Surrogate-model predictions

When a tetragonal BaZrN2(001)/trigonal CaCd2P2(10-11) stack is calculated with surrogate r2SCAN+rVV10, the work per unit area to separate the interface into two free surfaces is 1 J m-2. When a tetragonal Zr2Si(101)/hexagonal YB2(10-10) stack is calculated with surrogate r2SCAN+rVV10, the work per unit area to separate the interface into two free surfaces is 4.4 J m-2. We ran surrogate r2SCAN+rVV10 on a hexagonal Ta4AlC3(0001)/orthorhombic Te2SO7(110) stack (remark: this method failed a lab check: work of separation) and found that its work per unit area to separate the interface into two free surfaces is 2.7 J m-2. We ran surrogate r2SCAN+rVV10 on a cubic Ir(100)/tetragonal Ta4N5(100) stack and found that its work per unit area to separate the interface into two free surfaces is 4.3 J m-2. When a tetragonal Ba2Nb5O9(001)/rhombohedral KErTe2(10-14) stack is calculated with surrogate r2SCAN+rVV10 (remark: this method failed a lab check: work of separation), the work per unit area to separate the interface into two free surfaces is 0.9 J m-2. When a δ-Ni2Si(101)/cubic MgAu(100) stack is calculated with surrogate r2SCAN+rVV10, the work per unit area to separate the interface into two free surfaces is 2.7 J m-2. We ran surrogate r2SCAN+rVV10 on a cubic SrMg(111)/rhombohedral Ga2O3(0001) stack (remark: this method failed a lab check: work of separation) and found that its work per unit area to separate the interface into two free surfaces is 2.4 J m-2. We ran surrogate r2SCAN+rVV10 on an orthorhombic CrB(111)/orthorhombic Ba2ZnAs2(010) stack (remark: this method failed a lab check: work of separation) and found that its work per unit area to separate the interface into two free surfaces is 1.1 J m-2. When Cmcm TiSi2(001) on P4/mmm BaNb7O9(001) is calculated with surrogate r2SCAN+rVV10, the work per unit area to separate the interface into two free surfaces is 1.3 J m-2. When an orthorhombic Mo2C(101)/cubic Ca(111) stack is calculated with surrogate r2SCAN+rVV10, the work per unit area to separate the interface into two free surfaces is 2.5 J m-2. We ran surrogate r2SCAN+rVV10 on a hexagonal NbSe2(0001)/tetragonal LaOBr(001) stack (remark: this method failed a lab check: work of separation) and found that its work per unit area to separate the interface into two free surfaces is 0.2 J m-2. When a cubic PbS(100)/rhombohedral RbDyS2(0001) stack is calculated with surrogate r2SCAN+rVV10, the work per unit area to separate the interface into two free surfaces is 0.2 J m-2. We ran surrogate r2SCAN+rVV10 on the K(110)–TaSi2(0001) interface (remark: this method has passed no lab check, and failed one on pairs that react) and found that its reversible work per unit area to separate the interface into two free surfaces is 1 J m-2. We ran surrogate r2SCAN+rVV10 on Pnma Ir3Si4(100) on I4/mmm TiAl3(001) and found that its work per unit area to separate the interface into two free surfaces is 3.6 J m-2. We ran surrogate r2SCAN+rVV10 on a pyrite-type PtAs2(100)/rock-salt HoN(100) stack and found that its work per unit area to separate the interface into two free surfaces is 1.1 J m-2. We ran surrogate r2SCAN+rVV10 on a C15 YRh2(110)/cubic LiBr(110) stack (remark: this method failed a lab check: work of separation) and found that its work per unit area to separate the interface into two free surfaces is 0.9 J m-2.